Al2O2Se (space group Cmc21) / ML-r2SCAN+rVV10 / formation energy -2.49 eV per atom
Ir (space group Fm-3m), dilute limit of Ca doping / ML-r2SCAN / heat of solution from its element 0.84 eV